ML-r²SCAN+U and HSE06 gives SnVO4 (space group C2/m) a highest polar longitudinal frequency of 877 cm-1.
ML-r²SCAN gives YCu3Te3 (space group P63/mmc, no. 194) a highest polar longitudinal frequency of 201 cm-1.
ML-r²SCAN predicts that PdSc2Se4 (space group Pnma, no. 62) has a highest polar longitudinal frequency of 299 cm-1.
ML-r²SCAN predicts that ZnSnF6 (space group R-3) has a highest polar longitudinal frequency of 632 cm-1.